Estimates for ideal, clean interfaces

- P6322 Ni3N(0001) on Fm-3m ScAs(100): ML-estimated r²SCAN+rVV10 work of separation 2.77 J/m²
- Fe(110) (Im3̄m)/Sr₃GeO(001) (Pnma): ML-estimated r²SCAN+rVV10 (remark: this method failed a lab check: work of separation) work of separation 1.25 J/m²
- SrTl(110) (Pm3̄m)/Cu(110) (Fm3̄m): ML-estimated r²SCAN+rVV10 work of separation 2.07 J/m²
- Sr₃SnO(110) (Pm3̄m)/MgCu₂(110) (Fd3̄m): ML-estimated r²SCAN+rVV10 work of separation 1.58 J/m²
- Fd-3m Bi2Ru2O7(110) on R-3 Mo3Te4(01-12): ML-estimated r²SCAN+rVV10 work of separation 0.93 J/m²
- BaMoO₃(111) (Pm3̄m)/NdB₆(111) (Pm3̄m): ML-estimated r²SCAN+rVV10 work of separation 2.76 J/m²
- Au(111) (Fm3̄m)/Al(100) (Fm3̄m): ML-estimated r²SCAN+rVV10 work of separation 2.48 J/m²
- Au(110) (Fm3̄m)/Er(101̄0) (P6₃/mmc): ML-estimated r²SCAN+rVV10 work of separation 3.71 J/m²
- MoN(101̄0) (P6₃mc)/TiIr₃(110) (Pm3̄m): ML-estimated r²SCAN+rVV10 work of separation 4.63 J/m²
- Rh(111) in contact with B-terminated aluminium diboride-structured VB₂(0001): ML-estimated r²SCAN+rVV10 (remark: this method has passed no lab check, and failed one on pairs that react) work of separation 4.99 J/m²
- Lu(0001) (P6₃/mmc)/MgS(100) (Fm3̄m): ML-estimated r²SCAN+rVV10 (remark: this method failed a lab check: work of separation) work of separation 1.42 J/m²
- ScS(100) (Fm3̄m)/CsPbF₃(100) (Pm3̄m): ML-estimated r²SCAN+rVV10 (remark: this method failed a lab check: work of separation) work of separation 0.54 J/m²
- W₂B(211) (I4/mcm)/Pt(111) (Fm3̄m): ML-estimated r²SCAN+rVV10 work of separation 5.38 J/m²
- YH₂(111) (Fm3̄m)/Zr₂Si(211) (I4/mcm): ML-estimated r²SCAN+rVV10 work of separation 1.86 J/m²
- Ti₂AlN(101̄0) (P6₃/mmc)/TiS₂(0001) (P3̄m1): ML-estimated r²SCAN+rVV10 (remark: this method failed a lab check: work of separation) work of separation 1.4 J/m²
- Fm-3m Rh2P(100) on Pnma Bi2S3(100): ML-estimated r²SCAN+rVV10 (remark: this method failed a lab check: work of separation) work of separation 1.99 J/m²